Estimated by a model fitted to DFT

monoclinic HfO2, vacancy-assisted N on O sites (with V_O) with charge +3 by ML-estimated r2SCAN => migration energy 1.96 eV
4H-SiC [P63mc], Cr substituting for Si next to a single Sb atom replacing Si by ML-estimated HSE06 => binding energy associated with Cr_Si(-1) + Sb_Si(+1) → Cr_Si–Sb_Si(0) 0.5 eV
monoclinic ZrO2, nearest-neighbor pair of zinc replacing a zirconium atom and substitutional yttrium on the zirconium sublattice by estimated HSE06 (remark: shallow levels aren't counted) => E(0/-1) − E_VBM 0.83 eV